Sc$_2$Ni$_3$Ir$_5$ (Cmc2$_1$, orthorhombic)
functional: ML-r²SCAN
bulk modulus: 236 GPa